# A fitted model's guesses (not simulated directly)

Calculations on BaSnO3(100) [Pm-3m] with an InP(110) [F-43m] overlayer with ML-r²SCAN+rVV10 with HSE06 band edges yield a band offset VBM(InP) − VBM(BaSnO3) of 1.96 eV.
Calculations on Si(100) [Fd-3m] with a MgI2(0001) [P-3m1] overlayer, coincidence cell 2 with ML-r²SCAN+rVV10 with HSE06 band edges yield a band offset VBM(MgI2) − VBM(Si) of -1.87 eV.
Calculations on Pm-3m LaAlO3(110) on R-3m NaHoS2(10-14) with ML-r²SCAN+rVV10 with HSE06 band edges (remark: 4f levels left out) yield a band offset VBM(LaAlO3) − VBM(NaHoS2) of -2.00 eV.
Calculations on KMnF3(100) [Pm-3m] with a HfSiO4(110) [I41/amd] overlayer with ML-r²SCAN+rVV10 with HSE06 band edges yield a band offset VBM(HfSiO4) − VBM(KMnF3) of -1.58 eV.